Estimates for ideal, clean interfaces

tetragonal ZrAl3(001) on a cubic TiRu(110) substrate
functional: ML-r2SCAN+rVV10
work of separation: 4 J/m2

tetragonal CrO2(110) on a tetragonal CdZnTe2(100) [zincblende (110)] substrate
functional: ML-r2SCAN+rVV10
remark: this method failed a lab check: work of separation
work of separation: 1 J/m2